* MgAlVO4 (Imma), (013) surface: ML-r2SCAN meta-GGA ionization energy 3.82 eV
* P-3m1 Mg3Nb6O11(01-12) on I-42d CuInS2(110): ML-r2SCAN+rVV10 (remark: this method failed a lab check) work of separation W_sep 1.46 J/m2